- non-crystalline Fe–Ni–B–C (55 at.% Fe, 22 at.% Ni, 18 at.% B and 5 at.% C): ML-r2SCAN (remark: a learned potential made the glass) mean bond length 2.433 Å